formula  space group  system  method  remark  result
Pd(100)/ML ZrS2  -  -  ML-r2SCAN+rVV10  -  rigid work of separation 1.79 J/m²
PdTe2/ML α-In2Se3 (tetrahedral In down)  -  -  ML-r2SCAN+rVV10  -  rigid work of separation 0.28 J/m²
amorphous Si84Sr9Ba7 oxynitride with 40% N  -  -  ML-r2SCAN+rVV10  a learned potential made the glass  formation energy per atom -2.22 eV atom⁻¹
GdZr7PaCuO19  I-4m2  neutral Zr vacancy, Zr-rich  ML-r2SCAN  -  formation enthalpy 14.03 eV
Ba3Cd3Ga8In4O24  #8  -  ML-r2SCAN  without LO-TO splitting  maximum zone-center phonon frequency (no LO-TO splitting) 741 cm-1
Br4InLiMn  #10  -  ML-r2SCAN+U  without LO-TO splitting  maximum zone-center phonon frequency (no LO-TO splitting) 271 cm-1
AlIn2Nb  #216  -  ML-r2SCAN  -  predicted energy gap 0.00 eV
BaF6Re  #148  -  ML-r2SCAN  -  predicted energy gap 2.76 eV